# A fitted model's guesses for possibly hypothetical materials (not first-principles results)

We ran ML-r²SCAN on a monoclinic Ni4Si5(230) slab (Pc, No. 7) and found that its work function is 4.72 eV.

When a cubic NdCd3(311) slab (Fm-3m, No. 225) is calculated with ML-PBEsol, the work function is 3.63 eV.